Neural-network predictions.

| formula | theory | remark | work of separation [J/m^2] |
|---|---|---|---|
| rhombohedral GeSb2Te4(0001) covered by C40 NbGe2(0001) | ML-r2SCAN+rVV10 | this method failed a lab check | 0.92 |
| I4/mmm Na2HgO2(110) on Cmcm BaPdS2(110) | ML-r2SCAN+rVV10 | this method failed a lab check | 0.47 |
| cubic TiN(100) covered by hexagonal Mg(0001) | ML-r2SCAN+rVV10 | this method failed a lab check | 1.04 |
| trigonal BaMg2As2(0001) covered by orthorhombic Hf3AlN(001) | ML-r2SCAN+rVV10 | this method failed a lab check | 1.56 |
| rhombohedral HgIn(01-12) covered by cubic Ag2O(110) | ML-r2SCAN+rVV10 | this method failed a lab check | 1.73 |
| tetragonal K2HgO2(001) covered by tetragonal Sn(110) | ML-r2SCAN+rVV10 | this method failed a lab check | 0.28 |
| trigonal HfSe2(0001) covered by cubic NbC(100) | ML-r2SCAN+rVV10 | this method failed a lab check | 0.73 |
| hexagonal MoTe2(0001) covered by cubic NiAl(110) | ML-r2SCAN+rVV10 | this method failed a lab check | 0.67 |
| I-43d Cu15Si4(100) on Pnnm CuSe2(010) | ML-r2SCAN+rVV10 | this method failed a lab check | 1.66 |
| R-3m RbLaO2(10-14) on Cmmm CdUO4(010) | ML-r2SCAN+rVV10 | this method failed a lab check | 0.86 |
| hexagonal Ru(10-11) covered by cubic LiBr(100) | ML-r2SCAN+rVV10 | this method failed a lab check | 0.98 |
| orthorhombic InVO4(112) covered by rhombohedral LaSb5O12(10-11) | ML-r2SCAN+rVV10 | this method failed a lab check | 1.08 |
| cubic SnTe(100) covered by CsCl-type TbZn(100) | ML-r2SCAN+rVV10 | this method failed a lab check | 2.12 |
| cubic NaCl(100) covered by pyrite-type RuSe2(100) | ML-r2SCAN+rVV10 | this method failed a lab check | 0.43 |
| I4/mcm Mo2B(101) on R-3m PdCoO2(0001), fit 3 | ML-r2SCAN+rVV10 | this method failed a lab check | 5.58 |
| cubic CsPbCl3(110) covered by orthorhombic BaB2Se6(001) | ML-r2SCAN+rVV10 | this method failed a lab check | 0.25 |
| trigonal Sb2Te(0001) covered by cubic Mo3Ge(100) | ML-r2SCAN+rVV10 | this method failed a lab check | 2.09 |
| fluorite-type HgF2(110) covered by perovskite LaRhO3(100) | ML-r2SCAN+rVV10 | this method failed a lab check | 2.34 |
| cubic Cu3Au(111) covered by orthorhombic KNbO3(010) | ML-r2SCAN+rVV10 | this method failed a lab check | 0.98 |
| hexagonal Hf5Ge3(0001) covered by tetragonal WSi2(001) | ML-r2SCAN+rVV10 | this method failed a lab check | 4.01 |
| tetragonal WSi2(001) covered by tetragonal Sn(110), fit 4 | ML-r2SCAN+rVV10 | this method failed a lab check | 1.89 |
| orthorhombic PtSi(100) covered by cubic CdTe(100) | ML-r2SCAN+rVV10 | this method failed a lab check | 1.31 |
| Pm-3m TmAu(110) on F-43m CuI(110) | ML-r2SCAN+rVV10 | this method failed a lab check | 1.26 |
| rhombohedral LaAlO3(01-12) covered by tetragonal MgF2(110) | ML-r2SCAN+rVV10 | this method failed a lab check | 1.35 |